Read every value below as a machine-learned estimate of what the stated method would give, not as a calculation or measurement. Some random noise has been added.

We consider one N atom in an interstitial position at the interface of Ni3Sn4 on Si(111) (remark: an idealized interface), for which the surrogate r2SCAN interface segregation energy (referenced to the dopant inside the semiconductor, negative if the best interface site attracts it) is -1.9 eV.
For a system consisting of N substituting for Si at an interface site in the Ni3Ge/Si(001) stack (remark: an idealized interface), the surrogate r2SCAN best-site segregation energy is -2.2 eV.
The surrogate r2SCAN interfacial segregation energy for Zn on a host lattice site at the interface between ErBi (relaxed from COD 1539423) and Si(111) (remark: an idealized interface) is -1.78 eV.
As for a substitutional Sn atom in the interfacial region of LaB6 (relaxed from COD 2104747)/Si(001) (remark: an idealized interface), the bulk-to-interface transfer energy (dopant energy at the best interface site minus that in the semiconductor) with surrogate r2SCAN comes out at -0.6 eV.
